GdB6/SiGe(001) interface by ML-r2SCAN -> γ_int 1.17 J m-2